# Output of a DFT surrogate for known or invented materials (not calculations)

[ML-r2SCAN] Pr2YZr [P4mm]: resistivity × MFP along the best axis = 14.9 ×10⁻¹⁶ Ω m²
[ML-r2SCAN] In2PdRuZr [I-4m2]: resistivity × MFP along the best axis = 17.8 ×10⁻¹⁶ Ω m²
[ML-r2SCAN] AsPd8Zn2 [P4/mmm]: resistivity × MFP along the best axis = 11.4 ×10⁻¹⁶ Ω m²
[ML-r2SCAN] Ag9Cu5La7Zn7 [P-62c]: resistivity × MFP along the best axis = 13.8 ×10⁻¹⁶ Ω m²
[ML-r2SCAN] As15Ca7Fe7Ga3Ni19 [I-4m2]: resistivity × MFP along the best axis = 22.8 ×10⁻¹⁶ Ω m²
[ML-r2SCAN] AlCo2InMn2Zn2 [P-4m2]: resistivity × MFP along the best axis = 13.6 ×10⁻¹⁶ Ω m²
[ML-r2SCAN] Au2LaPd4 [I4/mmm]: resistivity × MFP along the best axis = 16.2 ×10⁻¹⁶ Ω m²
[ML-r2SCAN] Ba4CoPt [P21/m]: resistivity × MFP along the best axis = 39.7 ×10⁻¹⁶ Ω m²